Estimates from a network trained on simulations for real and hypothetical materials (not calculations).

Calculations on Sr3Ca3Y2TiGe3O17 (space group #4) with ML-r2SCAN meta-GGA yield an electron effective mass of 4.5 mₑ.
With ML-r²SCAN+U, we obtain for Ra2TiPuO6 (space group #225) an electron effective mass of 9.2 mₑ.